# Estimates from a network trained on simulations for possibly hypothetical materials (not calculations)

[ML-GGA-PBEsol] Ce2SnSb in Cmcm, (101) surface: surface formation energy = 0.77 J/m²
[ML-r2SCAN meta-GGA] Cu2Pt5Y3 in P4/mbm, (211) face: surface formation energy = 1.49 J/m²
[ML-r2SCAN meta-GGA] Ru2As in Pnma, (010) face: surface formation energy = 1.63 J/m²
[ML-r²SCAN+rVV10] Sn5TeS4 in Cmc2_1, (010) face: surface formation energy = 0.26 J/m²
[ML-r²SCAN+rVV10] PtRh2Mo in Ama2, (211) face: surface formation energy = 2.89 J/m²
[ML-r²SCAN+rVV10] PdNa2Te2 in Cmc2_1, (100) face: surface formation energy = 0.49 J/m²
[ML-r²SCAN+rVV10] In4SnTe4 in I-4, (130) surface: surface formation energy = 0.45 J/m²
[ML-r2SCAN meta-GGA] Ca2Cu2Si in P4/mbm, (201) surface: surface formation energy = 0.80 J/m²
[ML-r2SCAN meta-GGA] AsP in P6_3mc, (10-11) face: surface formation energy = 0.30 J/m²
[ML-r2SCAN meta-GGA] Nb3TiAcSr3O12 in R-3m, (32-51) face: surface formation energy = 1.36 J/m²
[ML-r2SCAN meta-GGA] SiGe4 in P6/mmm, (0001) face: surface formation energy = 0.95 J/m²
[ML-r²SCAN+rVV10] NaAsTe in R-3, (10-11) face: surface formation energy = 0.28 J/m²